Task: estimate the ML-HSE06 result for Na2MgSnS4 (sodium magnesium tin sulfide) (space group #5).
Answer: estimated band gap 3.28 eV

Q: What does ML-r2SCAN give for LaCu2 on InGaP2(110)?
A: The interface energy is -1.38 J/m².

Q: What does ML-r2SCAN+rVV10 give for the Yb-Ag compound YbAg2 (space group #164)?
A: The shear modulus is 22.1 GPa.

Q: What does ML-r2SCAN give for Ca2PtInO6 (calcium platinum indium oxide) (space group #14)?
A: The bulk modulus is 161 GPa.